# Predictions of a model fitted to DFT for possibly hypothetical materials

Ba$_2$TiS$_3$F$_2$ (space group No. 2), evaluated at temperature T = 300 K | ML-r2SCAN meta-GGA | k$_L$ (no isotope scattering): 1.87 W m⁻¹ K⁻¹